Calculated results with some random noise added

A complex of an Al_Ge substitution and a Sb_Ge substitution in rutile GeO2 was studied in approximate HSE06, where its binding energy of the complex formed via Al_Ge(-1) + Sb_Ge(+1) → Al_Ge–Sb_Ge(0) equals 0.41 eV.
The F_i defect and the La_Hf substitutional defect on neighbouring sites in monoclinic HfO2 [P21/c] was studied in approximate HSE06 (remark: the host may rearrange around La_Hf–F_i(+1); a lower state of La_Hf–F_i(+1) may be missing; F_i(+1) can rearrange into a lower defect; F_i can rearrange into a lower defect), where its fixed-charge binding energy for La_Hf(0) + F_i(+1) → La_Hf–F_i(+1) equals 2.21 eV.
Within approximate HSE06, substitutional magnesium on the scandium sublattice paired with substitutional nitrogen on the oxygen sublattice in bixbyite Sc2O3 is found to have a binding energy of the complex formed via Mg_Sc(-1) + N_O(+4) → Mg_Sc–N_O(+3) of 1.59 eV.
Within approximate HSE06, the Mn_Ga-V_Ga pair in wurtzite GaN is found to have a binding energy (attraction positive) for Mn_Ga(0) + v_Ga(-1) → Mn_Ga–v_Ga(-1) of 0.54 eV.
A nearest-neighbor pair of a Re atom occupying a W site and substitutional P on the Se sublattice in bulk 2H-WSe2 was studied in approximate HSE06 (remark: the donor level of Re_W is probably too deep), where its binding energy for E_F pinned at the valence band's top equals 0.29 eV.
Within approximate HSE06, F on the O sublattice immediately neighbouring one H atom in an interstitial position in bixbyite In2O3 [Ia-3] is found to have a Fermi-level-dependent binding energy at the conduction band's bottom of -0.65 eV.
The nearest-neighbour configuration of the Ti_Si substitutional defect and H at an interstitial site in 4H-SiC was studied in approximate HSE06, where its association energy for Ti_Si(0) + H_i(+1) → Ti_Si–H_i(+1) equals 0.49 eV.
The N_Si substitutional defect in the first coordination shell of the Ge-on-Si substitution in diamond cubic Si [Fd-3m] was studied in approximate HSE06, where its defect-pair binding energy for Ge_Si(0) + N_Si(0) → Ge_Si–N_Si(0) equals 0.46 eV.
Within approximate HSE06, Be on Ga's site next to Sn on Ga's site in β-Ga2O3 [C2/m] is found to have a binding energy for E_F pinned at mid-gap of 0.71 eV.
A complex of substitutional Sc on the Al site and substitutional Hf on the Al site at nearest-neighbour separation in wurtzite AlN [P63mc] was studied in approximate HSE06, where its fixed-charge binding energy (q = +1) equals -0.14 eV.
Within approximate HSE06, the Li_Zn-F_i pair in InGaZnO4 [P2/m] (an ordered alloy) (remark: Li_Zn–F_i can rearrange into a lower defect; F_i can rearrange into a lower defect) is found to have a binding energy (positive if they attract) (Li_Zn(-1) + F_i(-1) → Li_Zn–F_i(-2)) of -0.11 eV.
Within approximate HSE06, a nearest-neighbor pair of interstitial oxygen and an Y_Al substitution in α-Al2O3 (remark: Y_Al–O_i(-2) is lower with its parts further apart) is found to have a binding energy (positive if they attract) (Y_Al(0) + O_i(-2) → Y_Al–O_i(-2)) of 0.72 eV.